Crystal, Space group, Case, Theory, Remark, Result
Cs2Cu2TiTe4, C222, -, ML-r2SCAN meta-GGA, -, estimated bandgap 1.1 eV
SrH₂PbBr₄, #5, -, ML-r2SCAN+rVV10, -, estimated bandgap 3.7 eV
HfZr3C4, R-3m, "neutral C vacancy, C-rich", ML-r2SCAN meta-GGA, -, E_form 0.9 eV
Sr₂Ca₂H₃W₃₁, #65, -, ML-r2SCAN meta-GGA, -, estimated bandgap 0.0 eV
monolayer SnS2 on Ni(111), -, -, ML-r2SCAN+rVV10 with HSE06 band edges, this method failed a lab check, barrier height Φ_Bn 0.3 eV
amorphous Sb23Ge12Se39As26, -, -, ML-HSE06 hybrid DFT, a learned potential made the glass, estimated E_g excluding tail states 1.7 eV
ZnTe(001) with a HfRh overlayer, -, -, ML-r2SCAN with HSE06 band edges, this method failed a lab check, barrier height Φ_Bn 1.1 eV
GdMo₂Al₄, #139, -, ML-r2SCAN meta-GGA, -, estimated bandgap 0.0 eV
NH4CoBr3, P-1, at 300 K, ML-r2SCAN meta-GGA, -, lattice thermal conductivity without isotope scattering 1.2 W m⁻¹ K⁻¹
Y4Ir2Zn, R-3m, -, ML-r2SCAN meta-GGA, -, incompressibility 90 GPa
Mg7Sc7Ga14AgPd21, Cmm2, -, ML-r2SCAN+rVV10, -, E_form -0.8 eV/atom
TiSnO₃, #11, indium dopant on a tin site (In_Sn), ML-r2SCAN+rVV10 with HSE06 band edges, further charges may be stable, (+/0) level relative to the valence band maximum 1.2 eV
CaMo(BO3)2, C2/c, at 300 K, ML-r2SCAN+U, -, lattice thermal conductivity without isotope scattering 8 W m⁻¹ K⁻¹
melt-quenched amorphous 58.7Al₂O₃–28.6HfO₂–12.7TiO₂ (mol%), -, -, ML-r2SCAN meta-GGA, a learned potential made the glass, ε(0) 12
Ba2MgTeO6, I4/m, at 300 K, ML-r2SCAN meta-GGA, -, lattice thermal conductivity without isotope scattering 4 W m⁻¹ K⁻¹
amorphous Ge17As29S9Se45, -, -, ML-r2SCAN+D3, a learned potential made the glass, estimated E_g excluding tail states 1.7 eV
Hg impurity in Ni at T = 600 K, -, -, ML-r2SCAN meta-GGA, -, ΔG_seg (bulk → GB) -0.8 eV
ordered AmSi₀.₅Ge₀.₅AsO₆, #164, -, ML-r2SCAN meta-GGA, -, incompressibility 187 GPa
NiGe(001)/BaZnO₂(0001) Schottky contact, -, -, ML-r2SCAN+rVV10 with HSE06 band edges, this method failed a lab check, barrier height Φ_Bn 1.2 eV
Ca₈Hf₂MnIn₂Pt₂, #12, -, ML-r2SCAN meta-GGA, -, bare plasma frequency ω_pl 1.8 eV
CdTe(100) grown on BaMoO₃(100), -, -, ML-r2SCAN+rVV10, this method failed a lab check, work of separation 0.8 J/m²
BaRa₃Cd₂Si₃S₁₂, #36, -, ML-r2SCAN and r2SCAN+rVV10, -, static relative permittivity 11
"InGaAs (In fraction 0.4375)/In₀.₅Al₀.₄₃₇₅Ga₀.₀₆₂₅As heterojunction, (001) orientation, at the in-plane lattice constant of InP", -, -, ML-HSE06+SOC, this method failed a lab check, valence band offset E_v(In₀.₄₃₇₅Ga₀.₅₆₂₅As) − E_v(In₀.₅Al₀.₄₃₇₅Ga₀.₀₆₂₅As) 0.3 eV
Sc3Ta2Al4P2, P-3m1, (01-12) surface, ML-r2SCAN+rVV10, -, workfunction 4.0 eV